Crystal	Symmetry	Case	Functional	Remark	Result
AgAsSe	Pnma	(010) surface	ML-r2SCAN meta-GGA	-	work function φ 5.17 eV
AlPSe2S2	No. 5	(100) slab, from the bulk band edges	ML-HSE06 hybrid DFT	-	ionization potential 6.76 eV
ordered Hg0.75Cd0.25S	No. 31	H_i defect	ML-r2SCAN+rVV10 with HSE06 band edges	further charges may be stable	(+/0) donor level above the valence band 0.86 eV
ReLiS2	No. 225	(111) slab	ML-DFT (PBEsol)	-	specific surface energy 0.48 J/m²
amorphous Ga-In-Hf-Zn-O (cation ratio Ga:In:Hf:Zn = 48:28:15:9)	-	-	ML-r2SCAN+rVV10	a learned potential made the glass	formation energy per atom -2.21 eV/atom
Ca2Te16Mo13N4	No. 194	(20-21) slab	ML-r2SCAN+rVV10	-	specific surface energy 0.64 J/m²
V5Si3 on 6H-SiC(000-1)	-	-	ML-r2SCAN with HSE06 band edges	this method failed a lab check	n-type Schottky barrier height 1.26 eV
HgCa4O5	No. 12	-	ML-r2SCAN meta-GGA	-	high-frequency dielectric constant ε_∞ 4.22
Ni2SrAs4	No. 70	-	ML-r2SCAN meta-GGA	-	orientation-averaged linear expansion coefficient α(300 K) 12.9 ppm/K
rhombohedral ScBO3(10-14)/rhombohedral NdAlO3(11-20) stack	-	-	ML-r2SCAN+rVV10	this method failed a lab check	work of separation 1.85 J/m²
amorphous germanium-silicon-selenium (28 at.% Ge, 27 at.% Si and 45 at.% Se)	-	-	an ML model of a learned potential	-	density ρ 3.84 g/cc
RbSiAsTe	No. 186	temperature: 300	ML-r2SCAN meta-GGA	-	average LTC at 300 K excluding isotope scattering, from r2SCAN Boltzmann transport calculations 1.06 W m-1 K-1
SnPd2Ca	No. 164	-	ML-r2SCAN meta-GGA	-	B_0 70 GPa
Sm4HfZrPb2O14	P4122	-	ML-r2SCAN meta-GGA	-	electron effective mass m* 0.59 m₀
CrSi on 3C-SiC(001)	-	-	ML-r2SCAN with HSE06 band edges	this method failed a lab check	n-type Schottky barrier height 0.42 eV
CsK8Rb3Ho4Ta8Te32	P-3m1	(0001) surface	ML-r2SCAN meta-GGA	4f levels left out	ionization potential 4.46 eV